Surrogate-model predictions

AgMg (110)/MnP-structured PdSi (111) interface by surrogate r2SCAN+rVV10 (remark: this method has passed no lab check, and failed one on pairs that react) → work of separation (WoS) 2.18 J m-2
ThOSe (001) (P4/nmm)/SrTiO₃ (100) (Pm3̄m) by surrogate r2SCAN+rVV10 → work of interfacial separation 0.63 J m-2
MgCu₂ (110) (Fd3̄m)/Pt (111) (Fm3̄m) by surrogate r2SCAN+rVV10 → work of interfacial separation 3.9 J m-2
Pm-3m Cu3Au(100) on R-3m RbSmO2(0001) by surrogate r2SCAN+rVV10 (remark: this method failed a lab check: work of separation) → work of interfacial separation 0.46 J m-2
Ti₅Se₄ (100) (I4/m)/PdAs₂ (110) (Pa3̄) by surrogate r2SCAN+rVV10 → work of interfacial separation 1.05 J m-2
P-3m1 Co2AlSi2(0001) on Cmcm Hf3AlN(010) by surrogate r2SCAN+rVV10 → work of interfacial separation 4.19 J m-2
I4/mmm MoSi2(001) on P42/nmc Nb4O5(100) by surrogate r2SCAN+rVV10 → work of interfacial separation 3.7 J m-2
AlAs (110) (F4̄3m)/MgAl₂Se₄ (0001) (R3̄m) by surrogate r2SCAN+rVV10 → work of interfacial separation 0.18 J m-2
Co₂FeAl (110) (Fm3̄m)/CuAu (110) (P4/mmm) by surrogate r2SCAN+rVV10 → work of interfacial separation 3.36 J m-2
NbSe₂ (0001) (P6₃/mmc)/AlN (101̄0) (P6₃mc) by surrogate r2SCAN+rVV10 (remark: this method failed a lab check: work of separation) → work of interfacial separation 0.76 J m-2
CdS (100) (F4̄3m)/RbI (100) (Fm3̄m) by surrogate r2SCAN+rVV10 → work of interfacial separation 0.33 J m-2
Hf₃Te₂ (001) (I4/mmm)/Ga₂O₃ (011̄2) (R3̄c) by surrogate r2SCAN+rVV10 (remark: this method failed a lab check: work of separation) → work of interfacial separation 0.49 J m-2
ZrC (100) (Fm3̄m)/Hf₂Ge (211) (I4/mcm) by surrogate r2SCAN+rVV10 → work of interfacial separation 2.42 J m-2
AlSb (111)A (F4̄3m)/BaAgP (0001) (P6₃/mmc) by surrogate r2SCAN+rVV10 → work of interfacial separation 0.69 J m-2
FeCo (110) (Pm3̄m)/Cu₂ZnSiTe₄ (110) (I4̄2m) by surrogate r2SCAN+rVV10 (remark: this method failed a lab check: work of separation) → work of interfacial separation 1.78 J m-2
TbAs (100) (Fm3̄m)/ZrRh₃ (111) (Pm3̄m) by surrogate r2SCAN+rVV10 → work of interfacial separation 2.7 J m-2
P4/mbm Ta3B2(100) on Pm-3m LaSn3(110) by surrogate r2SCAN+rVV10 → work of interfacial separation 2.57 J m-2
Fm-3m Cu(111) on I-43d Th3P4(110) by surrogate r2SCAN+rVV10 (remark: this method failed a lab check: work of separation) → work of interfacial separation 2.12 J m-2
PtCoO₂ (0001) (R3̄m)/Cd (0001) (P6₃/mmc) by surrogate r2SCAN+rVV10 → work of interfacial separation 3.63 J m-2
NbGe₂ (101̄0) (P6₂22)/FeP₂ (010) (Pnnm) by surrogate r2SCAN+rVV10 (remark: this method failed a lab check: work of separation) → work of interfacial separation 2.67 J m-2
MnO₂ (100) (P4₂/mnm)/GeSe (100) (Pnma) by surrogate r2SCAN+rVV10 → work of interfacial separation 0.65 J m-2
P6/mmm ThIr5(0001) on Pbcm CaNb2O4(010) by surrogate r2SCAN+rVV10 (remark: this method failed a lab check: work of separation) → work of interfacial separation 1.85 J m-2
Hf (0001)/Al₂O₃ (0001) (corundum type) interface by surrogate r2SCAN+rVV10 (remark: this method failed a lab check: a work of adhesion's change between two substrates) → work of separation (WoS) 1.85 J m-2
OsSb₂ (101) (Pnnm)/CdTe (110) (F4̄3m) by surrogate r2SCAN+rVV10 → work of interfacial separation 0.9 J m-2